Estimates for ideal, clean interfaces

P63/mmc NbSe2(0001)/P42/nmc ZrO2(100) | estimated r²SCAN+rVV10 (remark: this method failed a lab check: work of separation) | ideal work of separation (W_sep): 0.51 J m-2
Ce(001) on Ti-ended Ti5Si3(10−11) (Mn5Si3 structure) | estimated r²SCAN+rVV10 (remark: this method has passed no lab check, and failed one on pairs that react) | separation work: 2.91 J m-2
Fm-3m Ac(111)/Fm-3m PtIn2(111) | estimated r²SCAN+rVV10 | ideal work of separation (W_sep): 1.94 J m-2
Pm-3m MgPd(111)/Fm-3m Na2O(111) | estimated r²SCAN+rVV10 (remark: this method failed a lab check: work of separation) | ideal work of separation (W_sep): 1.02 J m-2
P41212 Ti5Si4(101) on Fm-3m PbTe(110) | estimated r²SCAN+rVV10 (remark: this method failed a lab check: work of separation) | ideal work of separation (W_sep): 1.49 J m-2
R-3c LaAlO3(10-14)/Pnma GeSe(001) | estimated r²SCAN+rVV10 | ideal work of separation (W_sep): 0.74 J m-2
P-31m Ta2N(10-10) on P63/mmc Er(10-10) | estimated r²SCAN+rVV10 | ideal work of separation (W_sep): 3.52 J m-2
Pm-3n V3Sb(111)/P63/mmc MoSe2(0001) | estimated r²SCAN+rVV10 (remark: this method failed a lab check: work of separation) | ideal work of separation (W_sep): 1.23 J m-2
I4/m Ga2Te5(101)/Fd-3m La2Zr2O7(110) | estimated r²SCAN+rVV10 | ideal work of separation (W_sep): 0.51 J m-2
C2/m CoGe(001)/P21/c Pd7Se2(001) | estimated r²SCAN+rVV10 | ideal work of separation (W_sep): 3.52 J m-2
C2/m Pt3Si(11-1)/Fm-3m Pt(110) | estimated r²SCAN+rVV10 | ideal work of separation (W_sep): 3.83 J m-2
Pm-3m TiRu(110)/P4/mmm TiAlN2(001) [rock salt (100)] | estimated r²SCAN+rVV10 | ideal work of separation (W_sep): 3.41 J m-2